{"formula": "Zr27MoTe26", "sg": "P-6m2", "xc": "ML-DFT (r2SCAN)", "modulus of rigidity [GPa]": 61}
{"formula": "Tl₄AgF₆", "sg": "R3̄c", "xc": "ML-DFT (r2SCAN)", "modulus of rigidity [GPa]": 8.0}